Surrogate-model predictions for materials that may not exist.

compound  space group  method  result
Ca6YGe3P3Pd  C2/m  ML-r²SCAN  lowest bulk plasmon energy 13.8 eV
Li<sub>3</sub>Y<sub>2</sub>Ge<sub>8</sub>Pd<sub>2</sub>Ru<sub>3</sub>Au<sub>2</sub>  P-4m2  ML-r²SCAN  imaginary part of the interband dielectric function at 2 eV 16.7
Ge<sub>4</sub>O<sub>3</sub>Se<sub>5</sub>  P2  ML-r²SCAN shifted to the HSE06 gap  limiting efficiency of a 0.5-micrometre-thick solar cell based on the direct absorption spectrum 5.2 %
P-3m1 CaCd2Sb2(0001) on I4/mmm BaO2(110)  -  ML-r²SCAN+rVV10  potential step due to the interface dipole 2.03 eV
Au-Ni-Pd compound AuNi<sub>4</sub>Pd<sub>4</sub>  Ia-3  ML-r²SCAN  imaginary part of the interband dielectric function at 0.75 eV 58
Y-Mg-Au compound YMgAu<sub>2</sub>  P4/mmm  ML-r²SCAN  energy width ΔE of the hyperbolic window 0.000 eV
SbO<sub>2</sub>F  Cc  ML-r²SCAN  dimensionless Fröhlich hole–phonon coupling constant 6.9
Cr<sub>2</sub>Ni<sub>3</sub>MoSe<sub>6</sub>S<sub>6</sub>  P-6m2  ML-r²SCAN+rVV10  minimum lattice thermal conductivity 0.704 W/m-K
Ta3NbV4O20  Pm  ML-r²SCAN  B/G 1.97
LaYCuNi  Amm2  ML-r²SCAN  mean sound speed 1.85 km/s
Gd4Ti3O12  Cc  ML-r²SCAN  highest thickness-shear piezoelectric coupling K² 15.7 %
CaZn<sub>4</sub>Si<sub>3</sub> (calcium zinc silicide)  P4/mmm  ML-r²SCAN  total DOS at the Fermi energy 0.169 per eV per atom
ZnBeSi<sub>2</sub>N<sub>4</sub>  P-4  ML-r²SCAN  predicted lowest direct bandgap including spin-orbit interaction 4.14 eV
UCe₂Cs₂S₆  C2/m, #12  ML-r²SCAN+rVV10  crystallographic density D<sub>x</sub> 4.45 g/cm3
Mg-Pt-Ag-In compound MgPtAgIn  F-43m  ML-r²SCAN  absorptive part ε<sub>2</sub> of the complex permittivity for 633 nm light 3.6
IrSn5  Amm2  ML-r²SCAN  electronic density of states N(E<sub>F</sub>) with SO coupling 0.402 per eV per atom